Estimates, from a fitted model

For each compound: ML-estimated formation enthalpy [eV/atom]; ML-estimated melting temperature [kelvins]
CoTeH2O5, -1.20, 1004
rhombohedral dysprosium oxide fluoride, -4.22, 2417
Br3CoRb, -1.28, 777
TlSn2Cl5, -1.13, 537
tellurium(II) iodide (TeI2), -0.09, 544
Ce4TmAs3O15, -2.98, 1926
Y5Fe2Sb3Pd6, -0.86, 1507
Ca3In5, -0.49, 1134
LuBi3, -0.42, 980
Ir0.819Ru0.091S2, -0.50, 1576
Mg2SiH2O5, -2.59, 1315
GdClS (P4/nmm, tetragonal), -2.48, 1506
LiFeCH2O5, -1.57, 809
P6O11 (P-1, triclinic), -2.14, 557
Rb2NaSnCl7, -1.80, 747
GeAg, 0.09, 695
Ga2Ni, -0.34, 1051
Cu0.92Co0.828V1.242S4, -0.76, 1205
La3Sb5S12, -1.08, 1117
KP3, -0.31, 770
FeAg2GeS4, -0.42, 1101
Cs2KYI6, -1.74, 966
Fe2F5, -2.50, 1157
Er3Ti2, -0.06, 1384
Ca3Yb4Pb2S2O17, -2.82, 1734
Ni3Te4, -0.25, 1118
bromine(I) chloride (BrCl), -0.12, 219
MgIn2, -0.13, 665
SiSnO4 (I41/amd, tetragonal), -2.51, 1892
YRu2 (Fd-3m, cubic), -0.26, 1995
Co3As, -0.14, 1270
LaGa3, -0.59, 1394